Predictions of a model fitted to DFT for known or invented materials:

formula & theory & remark & conduction-band offset (second layer minus the first layer) [eV] \\
\hline
In0.75Ga0.25As0.8125Sb0.1875/AlSb on GaSb(110) & ML-HSE06 + spin-orbit coupling & this method failed a lab check & 1.37 \\
Ga$_{0.125}$Al$_{0.875}$Sb/InSb$_{0.4375}$As$_{0.5625}$ interface, pseudomorphic on GaSb(001) & ML-HSE06 + spin-orbit coupling & this method failed a lab check & -1.17 \\
Ga$_{0.4375}$Al$_{0.5625}$Sb/Cd$_{0.375}$Mg$_{0.625}$S$_{0.75}$Se$_{0.125}$Te$_{0.125}$ interface, pseudomorphic on GaSb(001) & ML-HSE06 + spin-orbit coupling & this method failed a lab check & -0.58 \\
In$_{0.3125}$Al$_{0.6875}$As$_{0.6875}$Sb$_{0.3125}$/Al$_{0.5625}$In$_{0.4375}$As interface, pseudomorphic on InAs(110) & ML-HSE06 + spin-orbit coupling & this method failed a lab check & -0.33 \\
Hg0.375Cd0.625Se/CdTe on ZnTe(001) & ML-HSE06 + spin-orbit coupling & this method failed a lab check & 1.17 \\
Al$_{0.8125}$Ga$_{0.1875}$As$_{0.625}$P$_{0.375}$/Ga$_{0.8125}$Al$_{0.1875}$As interface, pseudomorphic on AlAs$_{0.625}$Sb$_{0.375}$(110) & ML-HSE06 + spin-orbit coupling & this method failed a lab check & -0.28 \\
AlP/Al0.6875Ga0.3125As0.25P0.75 on AlP0.0625Sb0.9375(001) & ML-HSE06 + spin-orbit coupling & this method failed a lab check & 0.09 \\
MgS/In$_{0.25}$Ga$_{0.75}$As$_{0.3125}$P$_{0.6875}$ interface, pseudomorphic on GaAs(001) & ML-HSE06 + spin-orbit coupling & this method failed a lab check & -0.45 \\
In0.1875Al0.8125As0.4375P0.5625/In0.5Al0.1875Ga0.3125P on Ge(110) & ML-HSE06 + spin-orbit coupling & this method failed a lab check & 0.20 \\
Ga$_{0.6875}$In$_{0.3125}$As/In$_{0.3125}$Al$_{0.6875}$As$_{0.625}$P$_{0.375}$ interface, pseudomorphic on GaAs(110) & ML-HSE06 + spin-orbit coupling & this method failed a lab check & 0.34 \\
Ga$_{0.0625}$In$_{0.9375}$As/ZnTe$_{0.3125}$Se$_{0.6875}$ interface, pseudomorphic on Si(001) & ML-HSE06 + spin-orbit coupling & this method failed a lab check & 0.78 \\
InAs/GaP interface, pseudomorphic on InP(001) & ML-HSE06 + spin-orbit coupling & this method failed a lab check & 0.50 \\
Ge$_{0.28125}$Si$_{0.71875}$/In$_{0.25}$Al$_{0.625}$Ga$_{0.125}$P interface, pseudomorphic on Si(001) & ML-HSE06 + spin-orbit coupling & this method failed a lab check & 0.09 \\
In0.9375Ga0.0625As0.5P0.4375Sb0.0625/In0.1875Ga0.8125Sb on Al0.8125Ga0.1875Sb(001) & ML-HSE06 + spin-orbit coupling & this method failed a lab check & 0.59 \\
AlSb/Ga$_{0.5}$In$_{0.5}$Sb interface, pseudomorphic on GaSb(110) & ML-HSE06 + spin-orbit coupling & this method failed a lab check & -0.48 \\
GaAs/AlSb$_{0.375}$P$_{0.625}$ interface, pseudomorphic on In$_{0.5}$Al$_{0.5}$P(001) & ML-HSE06 + spin-orbit coupling & this method failed a lab check & 0.01 \\
Mg$_{0.875}$Hg$_{0.125}$Te/Mg$_{0.25}$Cd$_{0.75}$Te interface, pseudomorphic on ZnTe(001) & ML-HSE06 + spin-orbit coupling & this method failed a lab check & -0.38 \\
GaSb/Ga$_{0.625}$Al$_{0.375}$Sb interface, pseudomorphic on In$_{0.125}$Ga$_{0.875}$Sb(001) & ML-HSE06 + spin-orbit coupling & this method failed a lab check & 0.32 \\
GaSb$_{0.6875}$As$_{0.3125}$/AlSb$_{0.6875}$As$_{0.3125}$ interface, pseudomorphic on GaAs$_{0.125}$Sb$_{0.875}$(001) & ML-HSE06 + spin-orbit coupling & this method failed a lab check & 0.54 \\
GaAs/Mg$_{0.3125}$Zn$_{0.6875}$Se interface, pseudomorphic on GaAs(001) & ML-HSE06 + spin-orbit coupling & this method failed a lab check & 0.14 \\
GaSb$_{0.0625}$As$_{0.9375}$/Ga$_{0.875}$Al$_{0.125}$As interface, pseudomorphic on AlAs$_{0.3125}$P$_{0.6875}$(001) & ML-HSE06 + spin-orbit coupling & this method failed a lab check & 0.11 \\
Ga$_{0.875}$In$_{0.125}$N/Zn$_{0.9375}$Cd$_{0.0625}$O interface, pseudomorphic on GaN(10$\bar{1}$0) & ML-HSE06 + spin-orbit coupling & this method failed a lab check & -0.18 \\
GaSb/Al$_{0.4375}$In$_{0.5625}$As interface, pseudomorphic on AlP$_{0.5}$Sb$_{0.5}$(001) & ML-HSE06 + spin-orbit coupling & this method failed a lab check & -0.38 \\
In$_{0.4375}$Ga$_{0.5625}$As$_{0.25}$P$_{0.75}$/Al$_{0.75}$In$_{0.25}$As interface, pseudomorphic on AlAs$_{0.875}$P$_{0.125}$(110) & ML-HSE06 + spin-orbit coupling & this method failed a lab check & -0.04 \\
Cd$_{0.5625}$Zn$_{0.4375}$S/Si$_{0.46875}$Ge$_{0.40625}$Sn$_{0.125}$ interface, pseudomorphic on GaAs(001) & ML-HSE06 + spin-orbit coupling & this method failed a lab check & 0.23 \\
Ge/In$_{0.1875}$Al$_{0.8125}$As$_{0.9375}$Sb$_{0.0625}$ interface, pseudomorphic on ZnSe(001) & ML-HSE06 + spin-orbit coupling & this method failed a lab check & 0.04 \\
In0.125Ga0.875As/In0.625Al0.375As0.75Sb0.25 on GaAs(110) & ML-HSE06 + spin-orbit coupling & this method failed a lab check & -0.06 \\
In$_{0.25}$Al$_{0.125}$Ga$_{0.625}$As/In$_{0.375}$Ga$_{0.625}$As$_{0.5625}$P$_{0.4375}$ interface, pseudomorphic on GaAs(110) & ML-HSE06 + spin-orbit coupling & this method failed a lab check & 0.01 \\
GaP/In$_{0.4375}$Al$_{0.375}$Ga$_{0.1875}$P interface, pseudomorphic on GaAs(001) & ML-HSE06 + spin-orbit coupling & this method failed a lab check & 0.14 \\
In$_{0.125}$Al$_{0.5}$Ga$_{0.375}$As/Ga$_{0.1875}$Al$_{0.8125}$P interface, pseudomorphic on GaAs(001) & ML-HSE06 + spin-orbit coupling & this method failed a lab check & -0.55 \\
InP$_{0.9375}$As$_{0.0625}$/InP interface, pseudomorphic on GaSb(110) & ML-HSE06 + spin-orbit coupling & this method failed a lab check & 0.02 \\
Cd$_{0.8125}$Zn$_{0.1875}$Se/Zn$_{0.5625}$Cd$_{0.3125}$Mg$_{0.125}$Se interface, pseudomorphic on ZnTe(001) & ML-HSE06 + spin-orbit coupling & this method failed a lab check & 0.37 \\